Estimated by a model fitted to DFT

- tetragonal ZrS(001)/perovskite Ti3AlC(100): ML-estimated r2SCAN+rVV10 separation work 2.34 J/m^2
- I4/mmm ZrAl3(101) on R-3m CuGaO2(01-12): ML-estimated r2SCAN+rVV10 (remark: this method failed a lab check: work of separation) separation work 1.54 J/m^2
- cubic ZrB12(110)/D0a TaNi3(010): ML-estimated r2SCAN+rVV10 separation work 4.97 J/m^2
- 1T-PtTe2(0001)/cubic HfW2(111): ML-estimated r2SCAN+rVV10 separation work 2.59 J/m^2
- rhombohedral Ni3S2(10-11)/chalcopyrite MgGeP2(001): ML-estimated r2SCAN+rVV10 (remark: this method failed a lab check: work of separation) separation work 1.51 J/m^2
- wurtzite-derived Zn2PN3(100)/monoclinic ZrSe3(001): ML-estimated r2SCAN+rVV10 separation work 0.45 J/m^2
- tetragonal NbPd3(101)/orthorhombic Sb2S3(100): ML-estimated r2SCAN+rVV10 (remark: this method failed a lab check: work of separation) separation work 3.02 J/m^2
- tetragonal LaOBr(001)/rhombohedral RbErS2(0001): ML-estimated r2SCAN+rVV10 separation work 0.19 J/m^2
- I4/mcm V5Si3(101) on I4/mcm Hf2Ge(112): ML-estimated r2SCAN+rVV10 separation work 4.17 J/m^2
- tetragonal TiH2(101)/cubic KCl(100): ML-estimated r2SCAN+rVV10 (remark: this method failed a lab check: work of separation) separation work 0.23 J/m^2
- P42/nmc ZrO2(001) on I41/a CaMoO4(001): ML-estimated r2SCAN+rVV10 separation work 2.47 J/m^2
- WC-type MoP(0001)/tetragonal Bi2O2Se(101): ML-estimated r2SCAN+rVV10 (remark: this method failed a lab check: work of separation) separation work 3.23 J/m^2
- orthorhombic CaTi2O4(010)/cubic LaPd3(111): ML-estimated r2SCAN+rVV10 separation work 2.05 J/m^2
- Pnnm NiSb2(110) on Fm-3m Co(100): ML-estimated r2SCAN+rVV10 separation work 2.97 J/m^2
- I4/mmm SrGa4(103) on Cmcm Pd3Te2(010): ML-estimated r2SCAN+rVV10 separation work 1.82 J/m^2
- Pnnm RuSb2(110) on C2/c Y2SiO5(20-1): ML-estimated r2SCAN+rVV10 separation work 0.66 J/m^2
- tetragonal Nb4O5(100)/cubic CsBr(110): ML-estimated r2SCAN+rVV10 (remark: this method failed a lab check: work of separation) separation work 0.76 J/m^2
- L12 Ni3Si(100)/monoclinic TiO(201): ML-estimated r2SCAN+rVV10 separation work 3.43 J/m^2
- B2 TiTc(100)/orthorhombic P(010): ML-estimated r2SCAN+rVV10 (remark: this method failed a lab check: work of separation) separation work 4.86 J/m^2
- cubic Ca(100)/orthorhombic Ta3N5(001): ML-estimated r2SCAN+rVV10 (remark: this method failed a lab check: work of separation) separation work 2.35 J/m^2
- cubic YPt3(100)/orthorhombic FeAl3Si2(001): ML-estimated r2SCAN+rVV10 separation work 5.32 J/m^2
- WC-type ZrTe(11-20)/bcc Ta(110): ML-estimated r2SCAN+rVV10 separation work 2.7 J/m^2
- In(101) on Si-ended W5Si3(110) (W5Si3 structure): ML-estimated r2SCAN+rVV10 (remark: this method has passed no lab check, and failed one on pairs that react) ideal work of separation (W_sep) 1.46 J/m^2
- L12 NbIr3(111)/monoclinic ZrSe3(001): ML-estimated r2SCAN+rVV10 (remark: this method failed a lab check: work of separation) separation work 1.69 J/m^2